Approximate values from a learned model for known or invented materials (not first-principles results)

compound & symmetry & functional & result \\
\hline
RbAg2Br3 & Cmcm & ML-HSE06 & high-frequency relative permittivity 3.39 \\
KBaMnUO6 & P4/nmm & ML-r2SCAN & clamped-ion permittivity ε$_∞$ computed with the r2SCAN functional 5.09 \\
CsLuZn$_2$Mo$_2$PdO$_{12}$ & P2$_1$2$_1$2$_1$ & ML-HSE06 & high-frequency relative permittivity 3.54 \\
Ca2B6O11 & P2/c & ML-r2SCAN & high-frequency relative permittivity 2.77 \\
Be$_4$Zn$_2$InGaTe$_9$ & P$\bar{1}$ & ML-r2SCAN & high-frequency relative permittivity 7.91 \\
CaCrO$_2$ & P$\bar{4}$2$_1$m & ML-r2SCAN+U and HSE06 & high-frequency relative permittivity 4.40 \\
Li$_2$AlInS$_4$ & I$\bar{4}$ & ML-r2SCAN & clamped-ion permittivity ε$_∞$ computed with the r2SCAN functional 4.32 \\
PbGaF$_7$ & P2$_1$/c & ML-r2SCAN and r2SCAN+rVV10 & high-frequency relative permittivity 2.73 \\
Ba$_2$MgIn$_2$Se$_6$ & C2/m & ML-HSEsol & high-frequency relative permittivity 6.39 \\
MoO$_3$ & Im$\bar{3}$ & ML-HSE06 & high-frequency relative permittivity 7.20 \\
SrLa2O4 & Pnma & ML-HSE06 & high-frequency relative permittivity 3.88 \\
MgCN2 & Pnnm & ML-r2SCAN & clamped-ion permittivity ε$_∞$ computed with the r2SCAN functional 3.21 \\
AgMg$_2$F$_5$ & Cmcm & ML-HSE06 & high-frequency relative permittivity 2.12 \\
CsLaSe$_2$ & P6/m & ML-r2SCAN and r2SCAN+rVV10 & high-frequency relative permittivity 4.79 \\
W$_7$Te$_2$S$_{12}$ & Cm & ML-HSE06 & high-frequency relative permittivity 10.7 \\
Mg$_3$GeO$_5$ & I4/mcm & ML-r2SCAN & high-frequency relative permittivity 3.06 \\
P$_2$SiO$_4$ & Pnma & ML-HSE06 & high-frequency relative permittivity 2.89 \\
CuBe$_2$BS$_4$ & Pnma & ML-r2SCAN and r2SCAN+rVV10 & high-frequency relative permittivity 6.19 \\
CdPtTeO6 & P-31c & ML-r2SCAN & clamped-ion permittivity ε$_∞$ computed with the r2SCAN functional 4.87 \\
tetragonal Mn(dca)2 (MnC4N6) & P4_2/mcm & ML-HSE06 & high-frequency relative permittivity 2.59 \\
BaZn$_2$(PO$_4$)$_2$ & P2$_1$/c & ML-HSE06 & high-frequency relative permittivity 2.54 \\
TmCuO2 & P63/mmc & ML-r2SCAN & clamped-ion permittivity ε$_∞$ computed with the r2SCAN functional 4.69 \\
Ba$_4$Sr$_3$CaAg$_8$P$_8$ & C2 & ML-r2SCAN & high-frequency relative permittivity 11.1 \\
Er$_6$Lu$_2$S$_9$O$_3$ & Fdd2 & ML-HSE06 & high-frequency relative permittivity 5.44 \\